Learned estimates of DFT results for known or invented materials (not calculations):

* Ta4NbRh5 in P4/mmm, #123: ML-r2SCAN, quasi-harmonic to first order αV/3 at 300 K (r2SCAN) 7.6 ×10⁻⁶ K⁻¹
* BaTiO3/AgSbO3 heterojunction, pseudomorphic on LaAl0.5Sc0.5O3(001): an ML model of a dielectric-dependent hybrid with spin–orbit coupling (remark: this method failed a lab check) conduction-band edge of AgSbO3 above that of BaTiO3 -1.77 eV
* baghdadite (Ca3ZrSi2O9), gold substitutional on zirconium (Au_Zr): ML-HSE (remark: further charges may be stable) (+1/0) CTL above the VBM 1.19 eV
* Sc4N in I-43m, #217, neutral nitrogen vacancy (V_N), nitrogen chemical potential at its upper limit: ML-r²SCAN ΔEf 4.49 eV